Surrogate-model predictions

According to ML-HSE06, mobile interstitial Zn, q = +1 in SiGe (ordered zinc-blende) has a migration enthalpy of 0.54 eV. At the ML-predicted HSE06 level, an extra Fe atom between lattice sites next to an interstitial Li atom in monoclinic HfO2 shows a neutral-state association energy of 0.42 eV. At the ML-HSE06 level, niobium at an indium site beside hafnium in place of one indium atom in bixbyite In2O3 shows a binding energy of the complex formed via Hf_In(+1) + Nb_In(+2) → Hf_In–Nb_In(+3) of -0.57 eV. At the estimated HSE06 level, an extra Na atom between lattice sites and Si occupying one Zr site on neighbouring sites in monoclinic ZrO2 (P21/c) shows a binding energy of the complex formed via Si_Zr(0) + Na_i(+1) → Si_Zr–Na_i(+1) of 0.76 eV. According to ML-predicted r2SCAN, P atom at an interstitial site [+1] in CdTe (zinc-blende) has an activation energy for migration of 0.68 eV. At the surrogate HSE06 level, Au occupying one Si site and Bi substituting for C on neighbouring sites in 4H-SiC (P63mc) shows a binding energy (positive if they attract) (Au_Si(0) + Bi_C(+2) → Au_Si–Bi_C(+2)) of 1.6 eV. At the ML-estimated HSE06 level, Si on Hf's site next to interstitial F in hafnon (HfSiO4) shows a binding energy of the pair in charge state -3 of -0.23 eV. At the ML-hybrid DFT (HSE06) level, a vanadium interstitial adjacent to an O interstitial in diamond cubic Si (Fd-3m) (remark: shallow levels aren't counted) shows a transition level ε(+2/+1) measured from the VBM of 0.22 eV. At the surrogate HSE06 level, a nearest-neighbor pair of a missing phosphorus atom and an iron atom occupying an indium site in ZB InP (remark: shallow levels aren't counted) shows a +2/0 ionization level above the VBM of 0.5 eV. At the ML-HSE06 hybrid DFT level, a defect pair of indium on the zinc site and vanadium at an interstitial site in wurtzite zinc(II) oxide (P63mc, no. 186) (remark: shallow levels aren't counted) shows a (+4/+3) level relative to the valence band maximum of 0.74 eV. According to estimated HSE06, the Fe-on-In substitution paired with Mn substituting for Ga at nearest-neighbour distance in In0.5Ga0.5As, with In and Ga in alternate (001) planes (the real alloy is mostly random) has an equilibrium binding energy at mid-gap of 0.21 eV. According to estimated HSE06, a complex of Ag on the Si site and Al on the Si site in β-Si3N4 has a stabilization energy of the pair in Ag_Si(-3) + Al_Si(-1) → Ag_Si–Al_Si(-4) of -1.62 eV. According to ML-predicted HSE06, interstitial tantalum diffusion in Y3Al5O12 (Ia-3d) (garnet, charge +3) has a migration barrier of 1.44 eV. At the ML-HSE06 level, the Ni_i defect next to La at a site normally held by Ga in β-Ga2O3 (remark: shallow levels aren't counted) shows a ε(+2/+1) referenced to the valence band edge of 2.52 eV. At the estimated HSE06 level, Si on Ga's site next to a vacancy of N in wurtzite GaN shows a neutral-state association energy of 0.3 eV. At the ML-HSE06 level, Fe atom at an interstitial site in the +2 charge state in LaAlO3 (rhombohedral) shows an activation energy for migration of 2.12 eV.